Surrogate-model predictions

crystal; system; theory; binding energy (positive if they attract) (Na_Hf(-1) + S_O(+2) → Na_Hf–S_O(+1)) [eV]
polar orthorhombic HfO2; Na_Hf substitutional defect immediately neighbouring the S-on-O substitution; ML-predicted HSE06; 3.83